Rough figures, taken from calculations and perturbed at random

With approximate r2SCAN, we obtain for Sb_C–V_C pair in charge state -1 in C (diamond-cubic) (remark: r2SCAN's barrier changed by -0.91 eV from the smaller supercell to the larger, so it may not be converged in the cell's size) an activation energy for migration (in all three dimensions) of 10.23 eV.
Calculations on Ca atom at an interstitial site carrying total charge +2 in zinc-blende BAs with approximate HSE06 yield a rate-limiting migration barrier (in all three dimensions) of 2.29 eV.
With approximate r2SCAN, we obtain for substitutional Pd on the Co sublattice diffusing with a Co vacancy in Co (hcp) a kinetic barrier to long-range diffusion (in all three dimensions) of 0.82 eV.
With approximate r2SCAN, we obtain for S_int with charge 0 in rock-salt MgO a migration barrier (in all three dimensions) of 1.47 eV.
With approximate r2SCAN, we obtain for Co_Ta + V_Ta complex in bcc Ta a kinetic barrier to long-range diffusion (in all three dimensions) of 1.9 eV.
Calculations on the interstitial Ag atom, q = +1 in Ge (diamond-cubic) with approximate r2SCAN yield a migration barrier (in all three dimensions) of 0.83 eV.
Calculations on interstitial Mn atoms [+3] in Y2O3 (bixbyite, unpaired electrons: 4) with approximate r2SCAN (remark: r2SCAN's barrier changed by -0.33 eV from the smaller supercell to the larger, so it may not be converged in the cell's size) yield a migration barrier (in all three dimensions) of 0.66 eV.
Calculations on Be in interstitial configuration in the +2 charge state in tetragonal SrTiO3 with approximate HSE06 yield an energy barrier for diffusion (excluding formation) (in all three dimensions) of 1.24 eV.
Calculations on vacancy-mediated Zn_Ga (V_Ga partner) in the -4 charge state in GaAs (zinc-blende) with approximate HSE06 (remark: The guest and the vacancy have formal charges of one sign, so they may repel, and be kept together only by the definition) yield a diffusion barrier (in all three dimensions) of 1.69 eV.
With approximate r2SCAN, we obtain for Br interstitial [-1] in CdTe in F-43m (zinc-blende) a migration barrier (in all three dimensions) of 0.31 eV.
Calculations on Al(In) diffusing via V(In) in charge state -3 in zinc-blende InP with approximate r2SCAN yield a migration enthalpy (in all three dimensions) of 2.47 eV.
With approximate r2SCAN, we obtain for La_Y with a neighbouring V_Y in charge state -3 in YOF in R-3m (rhombohedral) a migration energy (within the (0 0 1) plane) of 4.22 eV.
With approximate HSE06, we obtain for the +3 state of In(i) in ZnO (wurtzite) (remark: r2SCAN's barrier changed by +0.34 eV from the smaller supercell to the larger, so it may not be converged in the cell's size) a migration barrier (within the (0 0 1) plane) of 1.69 eV.
With approximate r2SCAN, we obtain for interstitial Ni in charge state +2 in In2O3 in Ia-3 (bixbyite, unpaired electrons: 2) a migration barrier (in all three dimensions) of 0.16 eV.
With approximate HSE06, we obtain for Au migration by the interstitial mechanism in BeO in P63mc (wurtzite, charge +1) a hopping barrier for long-range diffusion (within the (0 0 1) plane) of 1.11 eV.
Calculations on Ti on interstitial sites in charge state +2 in YF3 (orthorhombic, unpaired electrons: 2) with approximate r2SCAN yield a migration barrier (along [0 1 0]) of 1.24 eV.
Calculations on the 0 state of the Pd interstitial in GaP in F-43m (zinc-blende) with approximate r2SCAN yield a kinetic barrier to long-range diffusion (in all three dimensions) of 0.55 eV.
With approximate r2SCAN, we obtain for mobile interstitial He, q = 0 in HfSiO4 in I41/amd (zircon-type) a migration barrier (along [0 0 1]) of 0.24 eV.
With approximate r2SCAN, we obtain for the Sb interstitial in the +3 charge state in zinc-blende ZnSe a rate-limiting migration barrier (in all three dimensions) of 0.69 eV.
Calculations on the interstitial Ag atom with charge 0 in BN (hexagonal, unpaired electrons: 1) with approximate r2SCAN yield a migration barrier (within the (0 0 1) plane) of 0.57 eV.
Calculations on the interstitial Li atom, q = +1 in SiGe (ordered zinc-blende) with approximate HSE06 yield a hopping barrier for long-range diffusion (in all three dimensions) of 0.39 eV.
Calculations on the Br interstitial with charge +1 in GaSb (zinc-blende) with approximate r2SCAN (remark: The final single points moved r2SCAN's barrier by -0.14 eV, so it depends on the k-points, or on which electronic state a run finds) yield a diffusion barrier (in all three dimensions) of 0.96 eV.
With approximate HSE06, we obtain for Ni atom at an interstitial site with charge 0 in Y3Al5O12 in Ia-3d (garnet) a kinetic barrier to long-range diffusion (in all three dimensions) of 0.8 eV.
Calculations on the Ge_Si–V_Si complex with charge 0 in SiC (4H, unpaired electrons: 2) with approximate r2SCAN yield a migration barrier (at least along [2 1 0]) of 4.62 eV.
With approximate r2SCAN, we obtain for Ge in interstitial configuration carrying total charge 0 in ZnS (zinc-blende) a diffusion barrier (in all three dimensions) of 0.74 eV.
With approximate r2SCAN, we obtain for mobile interstitial Mo in charge state +2 in LiTaO3 (rhombohedral, unpaired electrons: 2) an activation energy for migration (in all three dimensions) of 2.32 eV.
With approximate r2SCAN, we obtain for La migration by the interstitial mechanism in CaF2 in Fm-3m (fluorite-type, charge +3) a migration barrier (in all three dimensions) of 3.12 eV.
With approximate r2SCAN, we obtain for interstitial C [+4] in TiO2 in P42/mnm (rutile) a long-range migration barrier (along [0 0 1]) of 0.6 eV.
Calculations on diffusing Ag interstitials carrying total charge +1 in Al2O3 in R-3c (corundum) with approximate r2SCAN yield a migration barrier (within the (0 0 1) plane) of 1.41 eV.
With approximate r2SCAN, we obtain for W on interstitial sites, q = 0 in AlAs in F-43m (zinc-blende) (remark: At the highest saddle the closed shell isn't the lowest electronic state; If the spin changes on the way, to 2 unpaired electrons, the barrier in r2SCAN could be as low as 2.65 eV) a migration barrier (in all three dimensions) of 3 eV.
Calculations on migration of interstitial silicon in GeO2 in P42/mnm (rutile, charge +2) with approximate r2SCAN (remark: At the lowest form or the saddle a carrier is only weakly bound, and spreads over much of the supercell) yield a migration barrier (along [0 0 1]) of 2.23 eV.
Calculations on Mo migration by the interstitial mechanism in WS2 in P63/mmc (bulk 2H, charge +1, unpaired electrons: 5) with approximate HSE06 (remark: r2SCAN's barrier changed by -0.10 eV from the smaller supercell to the larger, so it may not be converged in the cell's size) yield a migration barrier (within the (0 0 1) plane) of 0.94 eV.